amorphous Si–Zr–Zn–O (27.2 at.% Si, 4.8 at.% Zr, 2 at.% Zn and 66 at.% O) | ML-r2SCAN+rVV10 (remark: a learned potential made the glass) | density (d): 2.69 g cm⁻³